crystal	method	valence offset (film less substrate) [eV]
hexagonal BN(0001)/tetragonal Ga2AsP(112) [zincblende (110)] junction	ML-r2SCAN+rVV10 with HSE06 band edges	-1.5
Fm-3m CaF2(110) on Fm-3m CaF2(110), fit 4	ML-r2SCAN+rVV10 with HSE06 band edges	0.1